Neural-network predictions for known or invented materials (not simulated directly).

With ML-r2SCAN+rVV10, we obtain for ordered CdAs$_{0.25}$P$_{0.75}$ (No. 8) an electron effective mass m* of 0.184 mₑ.

Calculations on AgMn$_2$InTe$_4$ (No. 121) with ML-r2SCAN+rVV10 yield an electron effective mass m* of 0.58 mₑ.

Calculations on FeB7As8O32 (I-4) with ML-r2SCAN+U yield an electron effective mass m* of 38 mₑ.

With ML-r2SCAN+rVV10, we obtain for Cs$_6$NiGe$_2$S$_8$ (No. 2) an electron effective mass m* of 10.8 mₑ.